## cadmium zinc sulfide (CdZnS2) (space group P-4m2), (112) surface
ML-r2SCAN+rVV10 results
ionization energy: 6.27 eV

## lead bismuth neptunium oxide (PbBiNpO6) (space group P42nm)
ML-r2SCANh results
estimated band gap: 2.09 eV